Estimates, from a fitted model

For each compound: ML-estimated Debye temperature [K]; ML-estimated thermal conductivity κ [W/(m K)]
Be1 P2 Sn1: 441 19.3
Ce7 Li8 Si10 (space group Cmmm): 350 2.61
C6 Cl5 Mn1 S1 (space group P4_2/n): 204 2.11
Ge2 La1 Ni1 (space group Cmcm): 346 18.4
Ag1 Re2 (space group Fm-3m): 333 42.4
Lu2CoSn8: 219 16.1
SrNaTi: 185 9.7
Hf2 Rb1 Te1: 176 7.0
Ag1 Ba1 Cu1 S4 Sn1: 236 0.59
Mg1 Sb2 Zn2: 229 2.04
Fe6 Ge6 La1 (space group P6/mmm): 434 2.86
LiSn2Rh: 274 22.2
B2 Ca1 Ge2 O8: 563 3.71
As5 Ce3 Zr1 (space group P6_3/mcm): 263 2.29
Er1 Os4 P12: 487 6.3
Pd3 Pr2 Si5: 370 12.7